ML-DFT (r2SCAN) predicts that Sc2Te [P-62m, no. 189] has an estimated band gap of 0.00 eV.
ML-hybrid DFT (HSE06) predicts that a (2 1 3)-oriented F7Nb3 surface [I4/mmm, no. 139] (from the bulk band edges) has an ionization energy of 4.88 eV.
ML-DFT (r2SCAN) gives HfRh2Al3 [P6/mmm] a formation energy of -0.86 eV per atom.
ML-DFT (r2SCAN) predicts that amorphous Ta74Te17Nb9 oxide (remark: a learned potential made the glass) has a static dielectric constant of 20.1.
ML-r²SCAN with HSE06 band edges predicts that Y on 4H-SiC(0001) (remark: this method failed a lab check) has an electron barrier of 1.11 eV.
ML-r²SCAN with HSE06's shift predicts that amorphous Si58Al34B8 oxynitride with 18% N (remark: a learned potential made the glass; this method failed a lab check) has an estimated Tauc gap of 5.86 eV.
ML-r²SCAN on a learned potential's paths gives V_O migration in O3Sc2 [Ia-3, no. 206] (ion charge: -2, path: the easiest) a migration barrier of 0.96 eV.
ML-hybrid DFT (HSE06) gives Na3CuF6 [P21/c] an estimated band gap of 4.29 eV.
ML-r²SCAN with HSE06 band edges predicts that C vacancy in C13H10N4S [C2/c] (in the growth that favours it most) (remark: further charges may be stable) has a formation energy with Fermi level in mid gap of 0.49 eV.
ML-r²SCAN+rVV10 predicts that amorphous C39H61 at 1.579 g/cm³ (remark: a learned potential made the glass) has a formation energy of -0.13 eV/atom.
ML-r²SCAN+rVV10 with HSE06 band edges gives the Na2Te(110)/ZrSe2(0001) heterojunction a valence offset (film less substrate) of 0.23 eV.
ML-DFT (PBEsol) predicts that SrPd11Si [C2/m] has a phonon-limited resistivity at 300 K of 25.6 μΩ cm.